Machine-learning estimates, not calculations

According to ML-predicted HSE06, a C_i interstitial next to interstitial Ge in Ge-I has a binding energy for all-neutral constituents of 2.13 eV.
According to ML-HSE06, the first-neighbour pair formed by the Fe-on-Zr substitution and Lu occupying one Zr site in HfZrO4 (Pc) (an ordered alloy) has a complex binding energy for total charge -2 of -0.09 eV.
At the ML-predicted HSE06 level, F on the O sublattice in the first coordination shell of the N interstitial in bixbyite In2O3 (Ia-3) shows a binding energy of the complex formed via F_O(+1) + N_i(-1) → F_O–N_i(0) of 0.95 eV.
According to surrogate HSE06, B on Mg's site next to Mg on O's site in MgO (Fm-3m) has a fixed-charge binding energy (q = +2) of 2.89 eV.
According to ML-estimated HSE06, Cd on Zr's site next to Ge on Zr's site in monoclinic ZrO2 has a defect-pair binding energy for Cd_Zr(-2) + Ge_Zr(0) → Cd_Zr–Ge_Zr(-2) of 0.33 eV.
According to surrogate HSE06, a single Ge atom replacing B and a single Sn atom replacing B side by side in bulk hexagonal BN has a binding energy (positive if they attract) (Fermi level at the conduction band's bottom) of -0.07 eV.
According to surrogate HSE06, Sn on Al's site next to a vacancy of O in θ-Al2O3 (C2/m) has a binding energy evaluated at the valence band's top of -1.08 eV.
According to ML-predicted HSE06, the In_Ga-C_i pair in zinc-blende GaP (F-43m) has an energy released by the reaction In_Ga(0) + C_i(+2) → In_Ga–C_i(+2) of 0.19 eV.
According to ML-predicted HSE06, Sn on La's site next to a vacancy of La in rhombohedral LaAlO3 (R-3c) has an energy gain upon Sn_La(+1) + v_La(-3) → Sn_La–v_La(-2) of 0.67 eV.
According to ML-HSE06, S on the C site paired with an extra, interstitial Ni atom in diamond has a fixed-charge binding energy (q = -2) of 2.51 eV.
According to ML-HSE06, Fe on Ti's site next to La on Sr's site in tetragonal SrTiO3 (I4/mcm) has an energy lowering upon pairing, Fe_Ti(-1) + La_Sr(+1) → Fe_Ti–La_Sr(0) of -0.03 eV.
According to ML-estimated HSE06, a vacancy on the Ti site paired with interstitial O in anatase (TiO2) has a E_B (neutral) of 1.41 eV.
According to ML-estimated HSE06, S at a site normally held by N immediately neighbouring one W atom in place of a host Ga atom in wurtzite GaN (P63mc) has a binding energy (positive if they attract) (Fermi level at mid-gap) of -0.66 eV.
At the surrogate HSE06 level, Ag on Si's site next to Bi on Si's site in silicon shows a binding energy (positive if they attract) (between neutral defects) of 1.16 eV.
According to estimated HSE06, an extra Zn atom between lattice sites next to Zn at an interstitial site in crystalline InGaZnO4, with Ga and Zn ordered in rows has a reaction energy gain for Zn_i(+2) + Zn_i(+2) → Zn_i–Zn_i(+4) of -1.13 eV.
According to ML-estimated HSE06, C on O's site next to Mo on Y's site in cubic Y2O3 has a binding energy (positive if they attract) (between neutral defects) of 2.84 eV.
At the ML-HSE06 level, one Te atom in place of a host O atom next to Y on the Ga sublattice in β-Ga2O3 shows a E_B (neutral) of -0.08 eV.
According to ML-estimated HSE06, a nearest-neighbor pair of a nitrogen atom at an interstitial site and a Ge_In substitution in zinc-blende InP (F-43m) has a binding energy with pair and constituents neutral of 1.25 eV.
At the surrogate HSE06 level, the As_i defect paired with a single In atom replacing B at nearest-neighbour distance in cubic BAs (F-43m) shows a binding energy when E_F lies at the conduction band's bottom of 0.05 eV.
At the ML-predicted HSE06 level, the Ce_i-Mn_i complex in ceria (CeO2) (Fm-3m) shows a reaction energy gain for Ce_i(+3) + Mn_i(+4) → Ce_i–Mn_i(+7) of -1.37 eV.
According to surrogate HSE06, B on Hf's site next to C on O's site in monoclinic HfO2 (P21/c) has a binding energy (attraction positive) for B_Hf(-1) + C_O(+6) → B_Hf–C_O(+5) of 4.26 eV.
At the ML-estimated HSE06 level, Sc at a site normally held by Si directly beside one Ge atom in place of a host Si atom in α-quartz SiO2 (P3221) shows a binding energy at E_F = the conduction band's bottom of -0.61 eV.
According to ML-HSE06, Cd on Ca's site next to Re on Ca's site in fluorite CaF2 has a complex binding energy for total charge +4 of -0.72 eV.
According to ML-estimated HSE06, the I_Te-Ni_i complex in sphalerite-type CdTe has an energy gain upon I_Te(+1) + Ni_i(0) → I_Te–Ni_i(+1) of 0.11 eV.